crystal, symmetry, case, method, remark, result
MgSe0.75Te0.25/MgS0.8125Se0.1875 on GaAs(110), -, -, ML-HSE06 with spin–orbit coupling, this method failed a lab check, ΔEv (MgSe0.75Te0.25 relative to MgS0.8125Se0.1875) 1.36 eV
monoclinic InNbO4(110)/trigonal SiO2(10-10) junction, -, -, ML-r²SCAN+rVV10, this method failed a lab check, ideal work of separation (W_sep) 3.01 J/m2
amorphous Ge54Ta16Se30, -, -, ML-r²SCAN+rVV10, a learned potential made the glass, E 60 GPa
tetragonal MgF2(100)/hexagonal CuS(0001) junction, -, -, ML-r²SCAN+rVV10, this method failed a lab check, ideal work of separation (W_sep) 0.38 J/m2
hexagonal Pd4 Rb1 Rh12 Te8, #187, -, ML-r²SCAN+rVV10, -, elastic shear modulus 38.7 GPa
tetragonal Ge7 Ni8 Pd4 Zn1, #129, -, ML-r²SCAN, -, compression modulus 169 GPa
amorphous SiO2/HfO2 with an oxide layer of 75% Sr and 25% Sc, -, -, ML-r²SCAN, a learned potential made the glass; this method failed a lab check; the HfO2 is largely crystalline, threshold voltage shift -0.958 V
BeCdGe2As4, I-4, (110) surface, ML-r²SCAN+rVV10, -, specific surface energy 0.82 J/m2
In0.1875Ga0.8125As0.0625Sb0.9375/HgZnSe (Hg content 6.25%) on a (001) Al0.4375Ga0.5625Sb substrate, -, -, ML-HSE06 with spin–orbit coupling, this method failed a lab check, ΔEc (Hg0.0625Zn0.9375Se relative to In0.1875Ga0.8125As0.0625Sb0.9375) -0.20 eV
Si(111)/ZrNi interface, -, -, ML-r²SCAN with HSE06 band edges, this method failed a lab check, electron injection barrier 0.35 eV
LaCe3O4Br4, Amm2, -, ML-HSE, -, predicted electronic band gap 3.27 eV
tetragonal Hf1 La2 N2 S2, #142, -, ML-r²SCAN, -, average electron effective mass 0.50 m0
amorphous Ta73As27 oxynitride with 24% N, -, -, ML-HSE, a learned potential made the glass, predicted E_gap (incl. tail states) 3.35 eV
rhombohedral Cu1 O2 Y1, #166, C on the O site, ML-r²SCAN with HSE06 band edges, further charges may be stable, ε(0/-) − Ev 2.15 eV
monoclinic Ba2GeO4 (barium orthogermanate), #14, "paired Ge-on-Ba and Ba-on-Ge antisites, charge: 0", ML-r²SCAN, -, formation energy of a close antisite pair 6.30 eV
hexagonal NdInO3 (neodymium indate), #185, -, ML-r²SCAN+rVV10, -, valence-band hole effective mass 3.5 m0
"amorphous W-N-Al-Ir (42 at.% N, 8 at.% Al and 8 at.% Ir, balance W)", -, -, ML-r²SCAN, a learned potential made the glass, density (d) 13.45 g cm⁻³
orthorhombic Ag3 Fe10 Mg5 Pd6, #58, -, ML-r²SCAN, -, compression modulus 118 GPa
"amorphous Se-S-Sb-Si (27 at.% S, 8 at.% Sb and 6 at.% Si, balance Se)", -, -, an ML model of a learned potential, -, mass per unit volume 3.62 g cm⁻³
cubic Al6 O12 Se1 Sr4(100) surface, #217, -, ML-r²SCAN, -, ionization potential (IP) 4.03 eV
monolayer TiS3 on Co(10-10), -, -, ML-r²SCAN+rVV10, -, Wad (unrelaxed) 3.09 J/m2
monoclinic Ga1 Li4 O6 Sb1, #5, -, ML-r²SCAN, -, total (electronic + ionic) dielectric constant 14.6
tetragonal Pd2 Si2 Sm1, #139, -, ML-r²SCAN, -, compression modulus 140 GPa
tetragonal ordered Mg0.5Zn0.5Te(100) surface, #115, -, ML-r²SCAN, -, specific surface energy 0.34 J/m2